Neural-network predictions for real and hypothetical materials (not simulated directly):

When tetragonal Mn2ThU7N16 (space group P4/mmm) is calculated with ML-DFT-r2SCAN, the compression modulus is 214 GPa. We ran ML-DFT-r2SCAN on Ca3SiO4Br2 (space group Pbca) and found that its compression modulus is 57 GPa. We ran ML-r2SCAN+rVV10 on AgAc4Te3 (space group I4/mmm) and found that its compression modulus is 53 GPa. When orthorhombic LaY5Fe7Co7Si14 (space group Pmma) is calculated with ML-DFT-r2SCAN, the compression modulus is 133 GPa.